Estimated by a model fitted to DFT

formula; space group; system; theory; remark; result
ZrO2; P42/nmc; migration of interstitial Te, tetragonal, charge 0; surrogate r2SCAN; -; migration enthalpy 1.04 eV
rutile SnO2; -; tin vacancy beside an iron atom occupying a tin site; ML-estimated HSE06; -; pair binding energy for a Fermi level at the conduction band's bottom 0.58 eV
4H-CSi; -; complex of substitutional vanadium on the C site and substitutional Bi on the C site; ML-predicted HSE06; shallow levels aren't counted; (1+/0) thermodynamic transition level above the valence band edge 2.24 eV
wurtzite AlN; P63mc; oxygen atom occupying a nitrogen site next to oxygen replacing a nitrogen atom; ML-HSE06; shallow levels aren't counted; transition level for 0/-2 relative to the VBM 5.57 eV
Cu2O; Pn-3m; Sr at a site normally held by Cu adjacent to one N atom in place of a host O atom; estimated HSE06; shallow levels aren't counted; ε(+1/0) measured down from the conduction band edge 1.85 eV
rock-salt MgO; -; Fe_i defect adjacent to a single B atom replacing Mg; estimated HSE06; -; binding energy with pair and constituents neutral 1.99 eV
cubic GaAs; -; As occupying one Ga site as a nearest neighbour of the W_Ga substitutional defect; surrogate HSE06; -; binding energy (positive if they attract) (As_Ga(0) + W_Ga(-1) → As_Ga–W_Ga(-1)) 0.4 eV
diamond-cubic Ge; Fd-3m; As in place of one Ge atom paired with interstitial Be; ML-HSE06; -; binding energy (positive if they attract) (As_Ge(+1) + Be_i(0) → As_Ge–Be_i(+1)) 0.42 eV
θ-Al2O3; C2/m; substitutional Be on the Al site paired with Be at a site normally held by Al at nearest-neighbour distance; ML-HSE06; -; binding energy of the complex formed via Be_Al(0) + Be_Al(+1) → Be_Al–Be_Al(+1) 0.65 eV
polar orthorhombic HfO2; Pca21; Lu_Hf-Si_Hf complex; ML-estimated HSE06; -; binding energy evaluated at the conduction band's bottom -0.1 eV
bixbyite Y2O3; -; complex of As replacing an O atom and a V_O vacancy; ML-estimated HSE06; shallow levels aren't counted; position of the +5/+4 level above the VBM 1.07 eV
wurtzite GaN; -; P atom occupying a N site beside As on the Ga site; surrogate HSE06; -; binding energy when E_F lies at the conduction band's bottom 0.76 eV
hexagonal La2O3; -; nearest-neighbour configuration of the Sr-on-La substitution and the Li_i defect; ML-predicted HSE06; -; binding energy associated with Sr_La(-1) + Li_i(-1) → Sr_La–Li_i(-2) 0.03 eV
anatase TiO2; -; Sn_Ti-Zn_Ti pair; estimated HSE06; -; pair binding energy (Sn_Ti(0) + Zn_Ti(0) → Sn_Ti–Zn_Ti(0)) 0.16 eV
α-quartz GeO2; -; interstitial vanadium diffusion, q = 0; ML-predicted HSE06 hybrid DFT; -; migration barrier 0.67 eV
β-Ga2O3; -; Cd on Ga's site next to Sc on Ga's site; ML-predicted HSE06; shallow levels aren't counted; transition level above valence band (+1/0) 0.57 eV
2H-WSe2; P63/mmc; C substituting for Se immediately neighbouring one In atom in place of a host W atom; ML-HSE06; shallow levels aren't counted; transition level above valence band (0/-1) 0.3 eV
C; Fd-3m; boron substituting for carbon next to silicon on the carbon site; surrogate HSE06; shallow levels aren't counted; energy of the 0/-1 transition above the valence band top 1.66 eV
zinc-blende BN; -; complex of substitutional selenium on the nitrogen sublattice and a Cr_i interstitial; surrogate HSE06; shallow levels aren't counted; thermodynamic +2/+1 level above the valence band 3.04 eV
hcp Ti; -; Mn_Ti bound to a nearest-neighbour Ti vacancy; ML-estimated r2SCAN; -; migration enthalpy 0.72 eV
β-Si3N4; -; nearest-neighbour configuration of the Zr-on-Si substitution and one Ge atom in place of a host Si atom; ML-HSE06; shallow levels aren't counted; 0/-2 level relative to the VBM 4.39 eV
bixbyite In2O3; -; vacancy on the O sublattice paired with one Zn atom in place of a host In atom at nearest-neighbour distance; ML-estimated HSE06; -; fixed-charge binding energy for Zn_In(0) + v_O(+2) → Zn_In–v_O(+2) 0.85 eV
bixbyite Sc2O3; -; carbon on the scandium site next to a missing oxygen atom; surrogate HSE06; -; binding energy (positive if they attract) (C_Sc(-3) + v_O(-1) → C_Sc–v_O(-4)) 2.24 eV
HfZrO4; Pc; Fe atom at an interstitial site [+2], ordered ferroelectric; ML-predicted HSE06; -; migration barrier 2.13 eV
diamond cubic Si; Fd-3m; Te on Si's site next to interstitial Co; ML-HSE06; shallow levels aren't counted; thermodynamic charge transition level (+2/+1) from the valence band 0.33 eV
wurtzite ZnO; P63mc; Re on the Zn sublattice adjacent to the H interstitial; ML-predicted HSE06; shallow levels aren't counted; thermodynamic +4/+3 level above the valence band 0.71 eV
3C-GaP; -; one Si atom in place of a host Ga atom and In at a site normally held by Ga side by side; surrogate HSE06; -; binding energy associated with In_Ga(0) + Si_Ga(+1) → In_Ga–Si_Ga(+1) 0.05 eV
AlAs; -; complex of arsenic-site tellurium and a vanadium interstitial; ML-predicted hybrid DFT (HSE06); shallow levels aren't counted; (+2/+1) CTL below the CBM 0.8 eV